Approximate values from a learned model for real and hypothetical materials (not first-principles results)

With ML-DFT (r2SCAN), we obtain for VHfFeGe (F-43m) an interband imaginary permittivity ε″ at 0.75 eV of 21.7.
With ML-DFT (r2SCAN), we obtain for monoclinic IrThH3 (#11) a −ε_1/ε_2 at 633 nm of 0.04.
With ML-DFT (r2SCAN), we obtain for rhombohedral EuAl3In4O12 (#167) a Pugh's ratio B/G of 2.20.
Calculations on tetragonal Co2FeMgC (#123) with ML-DFT (r2SCAN) yield a ρ × λ (worst axis) of 29.1 ×10⁻¹⁶ Ω m².
Calculations on Zr3BeO (Cmcm) with ML-r2SCAN+rVV10 yield an average sound velocity of 4.11 km s⁻¹.
Calculations on monoclinic copper molybdate (CuMoO4) (#13) with ML-DFT (r2SCAN) yield a dimensionless Fröhlich hole–phonon coupling constant of 2.25.
With ML-r2SCAN+rVV10 and r2SCAN, we obtain for monoclinic Al4MnMg3Se2S8 (#9) an infrared intensity sum of 6568 km/mol.
Calculations on hexagonal NiSrOS (#186) with ML-DFT (r2SCAN) yield a vibrational free energy at 50 K of 43.7 meV/atom.
With ML-r2SCAN + SOC, we obtain for monoclinic CdCsBr2Cl (#11) a spin-splitting parameter α of the conduction band of 0.0000 eV Å.
Calculations on tetragonal PbCuTeO6 (#102) with ML-DFT (r2SCAN) yield a net magnetic moment μ of 0.001 Bohr magnetons per atom.
Calculations on Ca2Co4Ge3P (P4mm) with ML-DFT (r2SCAN) yield a colour parameter L* of 70.6.
Calculations on orthorhombic SnRe4TiB12 (#47) with ML-DFT (r2SCAN) yield an absorption cross section per unit volume of a small sphere in water from 700 to 1350 nm of 4.74 μm²/μm³.
With ML-r2SCAN+rVV10, we obtain for orthorhombic Rb2TeS3 (#62) a transverse acoustic velocity of 1.68 km s⁻¹.
With ML-r2SCAN+rVV10, we obtain for monoclinic ZrCa2Te4 (#8) an atomisation energy per atom of 4.36 eV atom⁻¹.
With ML-DFT (r2SCAN), we obtain for monoclinic Zn2InSi2Ag8Pt6 (#12) a Re(ε) at 633 nm of -7.4.
Calculations on triclinic HgCu2SiSeS3 (#2) with ML-DFT (r2SCAN) yield a vibrational free energy at 1000 K of -393 meV/atom.
Calculations on Au_In in monoclinic In2Ba3P4 (#15) (in the growth that favours it most) with ML-r2SCAN+rVV10 with HSE06 band edges (remark: further charges may be stable) yield a formation energy E_f of the defect with charge +1 for a Fermi level at the top of the valence band of 1.09 eV.
With ML-DFT (r2SCAN), we obtain for Li3AsO4 (P-421c) a m* of holes parallel to the (001) plane of 6.3 m₀.
Calculations on LiHgZn2AlS5 (Ima2) with ML-r2SCAN+rVV10 yield a predicted band gap with SOC of 2.15 eV.
With ML-r2SCAN+rVV10, we obtain for tetragonal Zr2PuK3Sb32Te12 (#83) a D(E_F) of 0.196 per eV per atom.
Calculations on orthorhombic CdNi2Li2 (#71) with ML-DFT (r2SCAN) yield a ρ × λ (worst axis) of 16.5 ×10⁻¹⁶ Ω m².
Calculations on tetragonal Pd21Nb7Zr3Se8 (#139) with ML-DFT (r2SCAN) yield a net magnetic moment μ of 0.000 Bohr magnetons per atom.
With ML-DFT (r2SCAN), we obtain for CdHgMoSe2O9 (C2/m) a r2SCAN gap without SOC of 2.61 eV.
Calculations on Mn2Ga3Ge3Rh8 (Pmmm) with ML-DFT (r2SCAN) yield an interband imaginary permittivity ε″ at 0.75 eV of 29.1.